Rough figures, taken from calculations and perturbed at random

- 4H-SiC, S_C-F_i complex: approximate HSE06 thermodynamic 0/-1 level above the valence band 3.3 eV
- wurtzite AlN in P63mc, Ca on Al's site next to a vacancy of Al: approximate HSE06 (remark: Ca_Al–v_Al can rearrange into a lower defect; v_Al can rearrange into a lower defect) binding energy (positive if they attract) (Ca_Al(-1) + v_Al(-1) → Ca_Al–v_Al(-2)) -0.16 eV
- HfO2 in Pca21, 1NN complex of Ta at a site normally held by Hf with Sr occupying one Hf site: approximate HSE06 (remark: some electrons of Sr_Hf–Ta_Hf(-4) may be the host's own) binding energy (positive if they attract) (Sr_Hf(-2) + Ta_Hf(-2) → Sr_Hf–Ta_Hf(-4)) 0.04 eV
- zinc-blende SiGe in F-43m, C_Si-H_i pair, an ordered alloy: approximate HSE06 (remark: C_Si–H_i can rearrange into a lower defect; C_Si(0) can rearrange into a lower defect) defect-pair binding energy for C_Si(0) + H_i(0) → C_Si–H_i(0) 1.67 eV
- LiTaO3, Au atom at an interstitial site [+1], rhombohedral: approximate r2SCAN (remark: The r2SCAN search in 80 sites also met a path whose top is at only about 1.3 eV) activation energy for migration (within the (0 0 1) plane) 1.45 eV
- beta-Si3N4, substitutional C on the Si site in the first coordination shell of Ge substituting for Si: approximate HSE06 (remark: the host may rearrange around C_Si–Ge_Si(-4); some electrons of C_Si–Ge_Si(-4) may be the host's own; C_Si–Ge_Si(-4) may not be converged) transition level for -2/-4 relative to the VBM 5.02 eV
- α-Al2O3, H_i interstitial: approximate HSE06 (+1/-1) level measured from the valence band maximum 5.49 eV
- zinc-blende ZnTe, substitutional In on the Zn sublattice diffusing with a Zn vacancy in charge state -1: approximate HSE06 migration energy (in all three dimensions) 1.39 eV
- diamond cubic Si in Fd-3m, substitutional S on the Si site paired with a single S atom replacing Si at nearest-neighbour distance: approximate HSE06 binding energy (positive if they attract) (S_Si(0) + S_Si(0) → S_Si–S_Si(0)) 2.42 eV
- β-Ga2O3, nearest-neighbor pair of magnesium replacing a gallium atom and fluorine in place of one oxygen atom: approximate HSE06 binding energy evaluated at mid-gap 1.02 eV
- hexagonal GaN, N_i defect directly beside one Sc atom in place of a host Ga atom: approximate HSE06 binding energy (positive if they attract) (between neutral defects) 0.52 eV
- Ni in Fm-3m, vacancy-mediated Ti_Ni (V_Ni partner), fcc: approximate r2SCAN migration barrier (in all three dimensions) 1.19 eV
- tetragonal ZrO2, Al in interstitial configuration [+3]: approximate r2SCAN (remark: 1 of the search's elastic bands or relaxations gave no result, which could hide a lower path; The r2SCAN search in 96 sites also met a path whose top is at only about 2.1 eV) energy barrier for diffusion (excluding formation) (within the (0 0 1) plane) 3.26 eV
- Hf0.5Zr0.5O2 in hafnia's polar orthorhombic form, with Hf and Zr in alternate (001) planes, complex of substitutional Al on the Zr sublattice and a N atom occupying an O site: approximate HSE06 ε(+1/-1) − E_V 2.54 eV
- BN in F-43m, interstitial titanium diffusion, zinc-blende, charge +2: approximate r2SCAN migration barrier (in all three dimensions) 1.26 eV
- zinc-blende ZnSe, Br_int [+1]: approximate r2SCAN migration barrier (in all three dimensions) 0.55 eV
- zinc-blende GaAs, Se substituting for As beside a S_As substitution: approximate HSE06 (remark: the host may rearrange around S_As–Se_As(0)) ε(+2/0) − E_V 1.12 eV
- CaF2, interstitial C [-2], fluorite-type, unpaired electrons: 2: approximate r2SCAN (remark: In r2SCAN a form with the displaced host atom further from the guest, or the host further rearranged, lies up to 0.3 eV below the lowest compact form) hopping barrier for long-range diffusion (within the (1 1 1) plane) 0.52 eV
- tetragonal SrTiO3 in I4/mcm, nearest-neighbor pair of a missing Ti atom and the O vacancy: approximate HSE06 (remark: sensitive to the host's soft mode; the perfect host can distort, which the reference lacks; v_Ti can rearrange into a lower defect) binding energy (positive if they attract) (v_O(+2) + v_Ti(-4) → v_O–v_Ti(-2)) 1.63 eV
- rhombohedral LaAlO3, silicon atom occupying an aluminum site paired with a V_O vacancy: approximate HSE06 energy lowering upon pairing, Si_Al(+1) + v_O(+1) → Si_Al–v_O(+2) -0.18 eV
- quartz-type GeO2, Al in place of one Ge atom: approximate HSE06 +1/0 level, VBM-referenced 0.46 eV
- α-quartz SiO2, nearest-neighbor pair of a F atom at an interstitial site and an Al_Si substitution: approximate HSE06 (remark: Al_Si–F_i(0) can rearrange into a lower defect; Al_Si–F_i can rearrange into a lower defect; F_i can rearrange into a lower defect) binding energy in the neutral charge state 1.1 eV
- ZnO in P63mc, F migration by the vacancy mechanism, wurtzite, on O's site, paired with a vacancy of O, charge +1: approximate HSE06 migration barrier (within the (0 0 1) plane) 2.49 eV
- hafnon, HfSiO4, first-neighbour pair formed by the Si_Hf substitutional defect and P occupying one Si site: approximate HSE06 binding energy associated with P_Si(+1) + Si_Hf(-2) → P_Si–Si_Hf(-1) 1.18 eV
- zinc-blende GaP, Zn on Ga's site next to a vacancy of Ga: approximate HSE06 (remark: Zn_Ga–v_Ga(0) can rearrange into a lower defect; the host may rearrange around Zn_Ga–v_Ga(0); Zn_Ga–v_Ga can rearrange into a lower defect; v_Ga can rearrange into a lower defect) binding energy for Zn_Ga(-1) + v_Ga(0) + h⁺ → Zn_Ga–v_Ga(0) 0.67 eV
- zircon-type ZrSiO4, complex of P in place of one Si atom and Y in place of one Zr atom: approximate HSE06 binding energy evaluated at mid-gap 0.44 eV
- Y2O3, P_int in charge state +5, bixbyite: approximate r2SCAN (remark: r2SCAN's barrier changed by -0.50 eV from the smaller supercell to the larger, so it may not be converged in the cell's size) migration enthalpy (in all three dimensions) 2.42 eV
- germanium, V_Ge-H_i pair: approximate HSE06 energy of the -2/-3 transition below the conduction band bottom 0.53 eV
- zinc-blende AlAs, Si on the Al sublattice adjacent to the V_Al defect: approximate HSE06 (remark: Si_Al–v_Al can rearrange into a lower defect) ε(0/-1) referenced to the valence band edge 1.11 eV
- zinc-blende CdTe, P substituting for Te directly beside P substituting for Te: approximate HSE06 binding energy when E_F lies at the conduction band's bottom -0.63 eV
- cubic Sc2O3 in Ia-3, vacant oxygen site beside an oxygen vacancy: approximate HSE06 binding energy (positive if they attract) (between neutral defects) 0.02 eV
- diamond, Be_C-P_C pair: approximate HSE06 energy lowering upon pairing, Be_C(0) + P_C(+1) → Be_C–P_C(+1) 1.79 eV